Surrogate-model predictions for real and hypothetical materials.

Crystal & Symmetry & Case & Method & Result \\
\hline
rhombohedral In2NSc2 & R-3m, rhombohedral & (10-17) face & an ML model of the study of adsorption in HSE06 (starting from r2SCAN+rVV10's structures) & CO adsorption energy (HSE06) -1.02 eV \\
triclinic Ba6Cu2HgTe9 & P-1, triclinic & (10-1) face & ML-r²SCAN & fluorine adsorption energy calculated with the r²SCAN functional -0.54 eV \\
orthorhombic O14Os3Pb4 & Cmmm, orthorhombic & (010) face & ML-r²SCAN & nitrogen adsorption energy calculated with the r²SCAN functional 2.42 eV \\
tetragonal B3K2Na3 & I4/mmm, tetragonal & (112) face & ML-RPBE & H adsorption energy (RPBE) -0.21 eV \\
Al4HfO8 & C2/m & (31-2) surface & an ML model of the study of adsorption in HSE06 (starting from r2SCAN's structures) & NH3 adsorption energy (HSE06) -1.51 eV \\
LaPd2 & Fd-3m & (100) surface & an ML model of the study of adsorption in HSE06+D4 (starting from r2SCAN+rVV10's structures) & CO adsorption energy (HSE06+D4) -1.93 eV \\
tetragonal BeCr3GeRu16 & P4/nmm, tetragonal & (001) face & ML-RPBE & H adsorption energy (RPBE) -0.31 eV \\
monoclinic La6NTe5 & C2/m, monoclinic & (201) face & ML-RPBE & H adsorption energy (RPBE) -0.63 eV \\
rhombohedral Ba4O6Te & R-3c, rhombohedral & (11-20) face & an ML model of the study of adsorption in HSE06 (starting from r2SCAN's structures) & H adsorption energy (HSE06) -0.25 eV \\
tetragonal O8PbThV2 & I-4m2, tetragonal & (101) face & an ML model of the study of adsorption in HSE06+D4 (starting from r2SCAN's structures) & ΔE_F* (HSE06+D4) 1.45 eV \\
rhombohedral Se19W15 & R-3c, rhombohedral & (10-14) face & ML-r²SCAN & sulfur adsorption energy calculated with the r²SCAN functional -0.31 eV \\
trigonal SbSe6Te2 & P-31m, trigonal & (0001) face & ML-RPBE & S adsorption energy (RPBE) 0.94 eV \\
CaFe4B4 & P42/n & (110) surface & an ML model of the study of adsorption in HSE06+D4 (starting from r2SCAN+rVV10's structures) & CO adsorption energy (HSE06+D4) -2.41 eV \\
Hf2NbAg & P4/mmm & (112) surface & an ML model of the study of adsorption in HSE06 (starting from r2SCAN's structures) & N adsorption energy (HSE06) -3.03 eV \\
CaSmMgNbS4O2 & R3 & (01-12) surface & ML-RPBE & ΔE_CO* (RPBE) -0.37 eV \\
YAg6In6 & Immm & (100) surface & ML-RPBE & ΔE_CO* (RPBE) -0.58 eV \\
trigonal Ca2P4SrZn3 & P-3m1, trigonal & (0001) face & an ML model of the study of adsorption in HSE06 (starting from r2SCAN's structures) & N adsorption energy (HSE06) 1.75 eV \\
tetragonal Be12Fe & I4/mmm, tetragonal & (100) face & an ML model of the study of adsorption in HSE06 (starting from r2SCAN's structures) & N adsorption energy (HSE06) -1.78 eV \\
tetragonal Ag4Au3Ca3 & I4/mmm, tetragonal & (112) face & ML-RPBE & O adsorption energy (RPBE) -0.26 eV \\
cubic CrNi3 & Pm-3m, cubic & (211) face & ML-RPBE & Cl adsorption energy (RPBE) -1.46 eV \\
orthorhombic Ba5In2Sb6 & Pbam, orthorhombic & (111) face & an ML model of the study of adsorption in HSE06+D4 (starting from r2SCAN's structures) & ΔE_O* (HSE06+D4) -0.22 eV \\
triclinic IrRuTe6 & P-1, triclinic & (-223) face & ML-RPBE & ΔE_OH* (RPBE) 0.69 eV \\
tetragonal BiS3Y4 & I4/mmm, tetragonal & (100) face & an ML model of the study of adsorption in HSE06 (starting from r2SCAN+rVV10's structures) & O adsorption energy (HSE06) -0.80 eV \\
orthorhombic MoTa3 & Immm, orthorhombic & (121) face & an ML model of the study of adsorption in HSE06 (starting from r2SCAN's structures) & H adsorption energy (HSE06) -1.12 eV \\
hexagonal N2PtZn & P63/mcm, hexagonal & (0001) face & an ML model of the study of adsorption in HSE06+D4 (starting from r2SCAN+rVV10's structures) & ΔE_S* (HSE06+D4) -0.47 eV \\
tetragonal Pd15SnY4 & P4/mmm, tetragonal & (001) face & ML-RPBE & H adsorption energy (RPBE) -0.47 eV \\
orthorhombic NPtTi2 & Cmcm, orthorhombic & (100) face & ML-r²SCAN & chlorine adsorption energy calculated with the r²SCAN functional -2.51 eV \\
MnCu8 & I4/mmm & (301) surface & ML-r²SCAN & *CO adsorption energy ΔE from r2SCAN -1.08 eV \\
tetragonal Cu4Se4Ti & I-42m, tetragonal & (110) face & ML-RPBE & N adsorption energy (RPBE) 1.80 eV \\
monoclinic Cu6SnZn2 & C2/m, monoclinic & (001) face & ML-RPBE & N adsorption energy (RPBE) 1.51 eV \\
tetragonal Cd3Ir10Pt5 & P4/mmm, tetragonal & (110) face & ML-RPBE & H adsorption energy (RPBE) -0.48 eV \\
cubic CrIn4 & Im-3m, cubic & (110) face & ML-r²SCAN & *H2O adsorption energy ΔE from r2SCAN -0.65 eV \\